Output of a DFT surrogate for known or invented materials:

Nb₅Se₄(110) on top of YGe(010), lattice match 3 by ML-r2SCAN+rVV10 (remark: this method failed a lab check) => work of separation W_sep 1.43 J/m^2